We used a machine-learned model to estimate what the named method would give for every value below; these are not calculations or measurements. Some random noise has been added.

Method: surrogate HSE; property: binding energy E_b for neutral pair from neutral constituents (isolated defects minus complex); structure: a Sn–Pd defect pair (Sn(Ca)–Pd(i)) in CaF2 (Fm-3m); value: 1.67 eV.
For the Na-Nb pair (Na_i–Nb_i) in elemental silicon-I, the E_bind for neutral pair from neutral constituents (positive if bound) at the surrogate HSE level of theory is 1.0 eV.
Q: What is the surrogate HSE E<sub>bind</sub> (neutral pair from neutral constituents, isolated defects minus complex) for a pair made of a Co substitutional and a Sn substitutional (Co<sub>Si</sub>–Sn<sub>Si</sub>) in diamond cubic silicon? A: 0.4 eV.
Surrogate r²SCAN | Au(111) on Ta₂Si(112) (CuAl2 type) with 8.0 atoms/nm² of H where the two meet (remark: not checked against measurements) | relaxed work of separation (cost per unit area of detaching the film, with the impurity on the more favourable face) | 1.86 J/m2
The surrogate HSE prediction for the E_bind (positive = bound) for neutral defects of a Ge–Li defect pair (Ge_{Ga}–Li_{i}) in GaAs (gallium monoarsenide) is 0.2 eV.
Q: What is the surrogate HSE binding energy (positive if they attract) (between neutral defects) for the Ru–As complex (Ru_Ti–As_O) in anatase titanium dioxide (I4_1/amd, no. 141)? A: about 2.01 eV.
Note on the Cr_i defect attached to the dopant-decorated vacancy P4V in α-Ge (remark: all defects neutral): binding energy of the added interstitial with surrogate HSE is about 3.91 eV.
We consider Pd on Ge's site next to interstitial F in diamond-cubic Ge (Fd-3m), for which the surrogate HSE binding energy of the complex (isolated defects minus complex) for neutral defects is 1.0 eV.
Going by surrogate r²SCAN, the work of separation after relaxation for In(101)/VSi-terminated V₃Si(001) (A15 type) with B at 1.00 monolayer coverage between film and substrate (remark: not checked against measurements) should be about 1.0 J/m2.
The interface segregation energy (lowest-energy interface site minus semiconductor bulk site) obtained with surrogate r²SCAN for the Zn interstitial at the interface of CaGe on Si(110) (remark: an idealized interface) is -2.3 eV.
The predicted pair binding energy (energy cost of separating the pair) for neutral pair from neutral constituents for a pair made of substitutional iron and the hafnium interstitial (Fe_Ge–Hfᵢ) in diamond-cubic germanium (Fd3̄m, cubic), using surrogate HSE, is about 2.4 eV.
Method: surrogate HSE; property: E_bind (energy released on pairing) for neutral pair from neutral constituents; structure: a Mn(i)-V(P) pair in zincblende gallium phosphide (F-43m); value: 2.8 eV.
The short answer is that the surrogate r²SCAN dopant segregation energy (best interface site relative to the semiconductor interior, negative if the interface is preferred) for a single Ru interstitial where Cr₃Ga (relaxed from COD 1524415) meets Si(111) (remark: an idealized interface) is -2.61 eV.
The entry for Ge on B's site next to interstitial Cr in cubic BAs (F-43m) records the surrogate HSE binding energy E_b (neutral pair from neutral constituents, positive if bound) as -0.1 eV.
For the In(101)-on-Ti₅Si₃(10-10) (Mn5Si3 type) interface carrying an amount of F equivalent to 0.45 ML (remark: this method has passed no lab check, and failed one on pairs that react), the separation energy per unit area (after relaxation, impurity kept on the side that minimizes the energy) expected from surrogate r2SCAN+rVV10 is 0.98 J/m2.
For the binding energy of the complex (energy cost of separating the pair) for neutral defects of Mn_i–F_Si in zinc-blende SiGe (ordered alloy structure), surrogate HSE yields 2.3 eV.
For the Sr/Ge(001) heterointerface hosting a single C interstitial (remark: an idealized interface), the surrogate r²SCAN best-site segregation energy (interface minus semiconductor interior) is -3.3 eV.
